Q: What does ML-DFT (r2SCAN) give for LiSr2IO6 (space group I4/m)?
A: The electron Fröhlich parameter α<sub>e</sub> is 2.93.

Q: What does ML-DFT (r2SCAN) give for Cs<sub>2</sub>SnAsH (space group Cm)?
A: The electron Fröhlich parameter α<sub>e</sub> is 1.41.

Q: What does ML-DFT (r2SCAN) give for BaGe<sub>2</sub>O<sub>5</sub> (barium digermanate) (space group C2/c)?
A: The electron Fröhlich parameter α<sub>e</sub> is 2.05.

Q: What does ML-DFT (r2SCAN) give for Ag<sub>3</sub>MoO<sub>3</sub>F<sub>3</sub> (space group R3)?
A: The electron Fröhlich parameter α<sub>e</sub> is 4.0.

Q: What does ML-r2SCAN+rVV10 and r2SCAN give for SrHBr (strontium hydride bromide) (space group P4/nmm)?
A: The electron Fröhlich parameter α<sub>e</sub> is 2.23.

Task: estimate the ML-DFT (r2SCAN) result for CaMg<sub>7</sub>O<sub>8</sub> (space group P3m1).
Answer: electron Fröhlich parameter α<sub>e</sub> 1.65

Q: What does ML-DFT (r2SCAN) give for Mg<sub>3</sub>AlN<sub>3</sub> (space group P6<sub>3</sub>/m)?
A: The electron Fröhlich parameter α<sub>e</sub> is 0.83.

Q: What does ML-DFT (r2SCAN) give for YScN<sub>2</sub> (space group R-3m)?
A: The electron Fröhlich parameter α<sub>e</sub> is 0.58.

Task: estimate the ML-r2SCAN+rVV10 and r2SCAN result for Bi<sub>3</sub>AsS<sub>6</sub> (space group Cmc2<sub>1</sub>).
Answer: electron Fröhlich parameter α<sub>e</sub> 1.32

Task: estimate the ML-DFT (r2SCAN) result for monoclinic AuN₂ (gold nitride) (space group C2/m, No. 12).
Answer: electron Fröhlich parameter α<sub>e</sub> 0.223

Q: What does ML-DFT (r2SCAN) give for NaFeNbS3 (space group P21/m)?
A: The electron Fröhlich parameter α<sub>e</sub> is 1.05.

Task: estimate the ML-DFT (r2SCAN) result for LaHO (lanthanum oxyhydride) (space group P4/nmm).
Answer: electron Fröhlich parameter α<sub>e</sub> 1.83

Task: estimate the ML-DFT (r2SCAN) result for Ba<sub>2</sub>BiVO<sub>6</sub> (space group Cmc2<sub>1</sub>).
Answer: electron Fröhlich parameter α<sub>e</sub> 5.2

Task: estimate the ML-r2SCAN+rVV10 and r2SCAN result for CaLaPTe (space group R3m).
Answer: electron Fröhlich parameter α<sub>e</sub> 0.92

Q: What does ML-DFT (r2SCAN) give for LiY(CN2)2 (space group Pbcn)?
A: The electron Fröhlich parameter α<sub>e</sub> is 3.60.

Task: estimate the ML-DFT (r2SCAN) result for AlSi<sub>3</sub>C<sub>3</sub>N (space group Pm).
Answer: electron Fröhlich parameter α<sub>e</sub> 0.46

Task: estimate the ML-DFT (r2SCAN) result for Ca<sub>3</sub>Mo<sub>2</sub>N<sub>6</sub> (space group Imm2).
Answer: electron Fröhlich parameter α<sub>e</sub> 1.69

Task: estimate the ML-r2SCAN+rVV10 and r2SCAN result for C12H22BeO14 (space group C2).
Answer: electron Fröhlich parameter α<sub>e</sub> 6.5

Task: estimate the ML-DFT (r2SCAN) result for Zn3As2O8 (space group Cmce).
Answer: electron Fröhlich parameter α<sub>e</sub> 1.88

Task: estimate the ML-DFT (r2SCAN) result for CaSc<sub>2</sub>SnO<sub>6</sub> (space group F-43m).
Answer: electron Fröhlich parameter α<sub>e</sub> 1.76

Task: estimate the ML-r2SCAN+rVV10 and r2SCAN result for BaBS<sub>3</sub> (space group P1).
Answer: electron Fröhlich parameter α<sub>e</sub> 3.45

Q: What does ML-DFT (r2SCAN) give for CuAg<sub>2</sub>P<sub>4</sub>S<sub>3</sub>O<sub>9</sub> (space group P4/nbm)?
A: The electron Fröhlich parameter α<sub>e</sub> is 8.4.

Task: estimate the ML-DFT (r2SCAN) result for Na8Si3SnO12 (space group Cmc21).
Answer: electron Fröhlich parameter α<sub>e</sub> 3.09

Task: estimate the ML-r2SCAN+rVV10 and r2SCAN result for VSe (vanadium monoselenide) (space group C2/m).
Answer: electron Fröhlich parameter α<sub>e</sub> 0.325

Q: What does ML-DFT (r2SCAN) give for Ag<sub>3</sub>ZrF<sub>7</sub> (space group Cm)?
A: The electron Fröhlich parameter α<sub>e</sub> is 4.3.

Task: estimate the ML-DFT (r2SCAN) result for Ca<sub>2</sub>MgSi<sub>2</sub>Se<sub>7</sub> (space group P-1).
Answer: electron Fröhlich parameter α<sub>e</sub> 2.45

Q: What does ML-DFT (r2SCAN) give for PbSnV<sub>2</sub>O<sub>8</sub> (space group C2/m)?
A: The electron Fröhlich parameter α<sub>e</sub> is 6.1.

Task: estimate the ML-DFT (r2SCAN) result for ZnGaSnSb3 (space group Cm).
Answer: electron Fröhlich parameter α<sub>e</sub> 0.0289

Task: estimate the ML-DFT (r2SCAN) result for LiZn<sub>3</sub>InTe<sub>5</sub> (space group P1).
Answer: electron Fröhlich parameter α<sub>e</sub> 0.349

Q: What does ML-DFT (r2SCAN) give for BaMoS<sub>4</sub> (space group I4<sub>1</sub>/a)?
A: The electron Fröhlich parameter α<sub>e</sub> is 1.97.

Q: What does ML-DFT (r2SCAN) give for Cu<sub>2</sub>In<sub>2</sub>TeS<sub>3</sub> (space group C2)?
A: The electron Fröhlich parameter α<sub>e</sub> is 0.145.